Estimated by a model fitted to DFT

[estimated r²SCAN+rVV10] cubic lead sulfide (111) with a trigonal Sb2Te (0001) overlayer (remark: this method failed a lab check: work of separation): ideal work of separation = 0.33 J/m^2
[estimated r²SCAN+rVV10] CuZn (110) on a ζ-Fe2N-type divanadium carbide (110) substrate (remark: this method has passed no lab check, and failed one on pairs that react): ideal work of separation = 3.28 J/m^2
[estimated r²SCAN+rVV10] hexagonal cadmium (0001) with a tetragonal niobium arsenide (101) overlayer: ideal work of separation = 1.44 J/m^2
[estimated r²SCAN+rVV10] hexagonal holmium (10-11) with a monoclinic Nb6C5 (11-1) overlayer: ideal work of separation = 3.6 J/m^2
[estimated r²SCAN+rVV10] Fm-3m TbAs(100) on P-62m CaP(10-10) (remark: this method failed a lab check: work of separation): ideal work of separation = 1.11 J/m^2
[estimated r²SCAN+rVV10] rhombohedral Ge4As2Te7 (0001) with a cubic manganese sulfide (100) overlayer: ideal work of separation = 0.43 J/m^2
[estimated r²SCAN+rVV10] I4/mcm Hf2Si(001) on Pm-3m VIr3(111): ideal work of separation = 5.16 J/m^2
[estimated r²SCAN+rVV10] orthorhombic calcium zirconate (100) with a rhombohedral strontium cyanamide (01-12) overlayer: ideal work of separation = 1.29 J/m^2
[estimated r²SCAN+rVV10] cubic ScAuSn (110) with a cubic gallium arsenide (110) overlayer: ideal work of separation = 1.39 J/m^2
[estimated r²SCAN+rVV10] R-3m Bi(01-12) on C2/m BaBiO3(10-1) (remark: this method failed a lab check: work of separation): ideal work of separation = 0.92 J/m^2
[estimated r²SCAN+rVV10] Pm-3m SrHg(110) on P63/mmc Co(10-10): ideal work of separation = 2.4 J/m^2
[estimated r²SCAN+rVV10] monoclinic tantalum triselenide (10-1) with a D8m pentavanadium trisilicide (100) overlayer: ideal work of separation = 2.41 J/m^2
[estimated r²SCAN+rVV10] orthorhombic Te2SO7 (010) with a tetragonal manganese aluminum (001) overlayer (remark: this method failed a lab check: work of separation): ideal work of separation = 1.27 J/m^2
[estimated r²SCAN+rVV10] tetragonal chromium dioxide (110) with a 1T-PtTe2 (0001) overlayer: ideal work of separation = 0.68 J/m^2
[estimated r²SCAN+rVV10] trigonal CaZn2As2 (0001) with a Cu3Au-type NbIr3 (111) overlayer (remark: this method failed a lab check: work of separation): ideal work of separation = 2.24 J/m^2
[estimated r²SCAN+rVV10] chalcopyrite magnesium germanium phosphide (001) with a hexagonal technetium (0001) overlayer (remark: this method failed a lab check: work of separation): ideal work of separation = 2.96 J/m^2
[estimated r²SCAN+rVV10] cubic calcium sulfide (100) with an orthorhombic strontium zirconate (010) overlayer: ideal work of separation = 1.73 J/m^2
[estimated r²SCAN+rVV10] P63/mcm Ta5N6(0001) on R-3 MgTiO3(0001) (remark: this method failed a lab check: work of separation): ideal work of separation = 4.18 J/m^2
[estimated r²SCAN+rVV10] cubic gallium phosphide (110) with a tetragonal copper cadmium tin sulfide (001) overlayer: ideal work of separation = 0.48 J/m^2
[estimated r²SCAN+rVV10] tetragonal tin monoxide (001) with a hexagonal manganese arsenide (10-10) overlayer (remark: this method failed a lab check: work of separation): ideal work of separation = 0.67 J/m^2
[estimated r²SCAN+rVV10] tetragonal iron platinum (101) with a tetragonal tantalum arsenide (001) overlayer: ideal work of separation = 4.91 J/m^2
[estimated r²SCAN+rVV10] cubic lead titanate (100) with a hexagonal zinc sulfide (0001)B overlayer: ideal work of separation = 0.5 J/m^2
[estimated r²SCAN+rVV10] lead (111) on an anti-CdI2-type diniobium carbide (01−11) substrate (remark: this method has passed no lab check, and failed one on pairs that react): ideal work of separation = 1.9 J/m^2
[estimated r²SCAN+rVV10] Pm-3n Nb3Au(100) on Pm-3n W(111): ideal work of separation = 5.57 J/m^2
[estimated r²SCAN+rVV10] WC-type zirconium monotelluride (11-20) with a cubic cobalt disilicide (111) overlayer: ideal work of separation = 2.18 J/m^2
[estimated r²SCAN+rVV10] Pbcn AlTaO4(010) on Pnma Ca2Ge(001): ideal work of separation = 1.31 J/m^2
[estimated r²SCAN+rVV10] ζ-Fe2N-type ditungsten carbide (010) with an orthorhombic ZrPtGe (100) overlayer: ideal work of separation = 4.96 J/m^2
[estimated r²SCAN+rVV10] NaCl-type terbium monotelluride (100) with a hexagonal Ru2B3 (10-11) overlayer: ideal work of separation = 2.25 J/m^2
[estimated r²SCAN+rVV10] tetragonal lanthanum oxyfluoride (001) with a hexagonal KSnAs (10-10) overlayer: ideal work of separation = 0.73 J/m^2
[estimated r²SCAN+rVV10] P63/mmc Ru2B3(10-10) on I4/mmm Pa(110): ideal work of separation = 5.13 J/m^2
[estimated r²SCAN+rVV10] cubic zirconium nitride (100) with a cubic tantalum carbide (100) overlayer: ideal work of separation = 3.79 J/m^2
[estimated r²SCAN+rVV10] cubic silicon (100) with a hexagonal PtSn (10-10) overlayer (remark: this method failed a lab check: work of separation): ideal work of separation = 1.86 J/m^2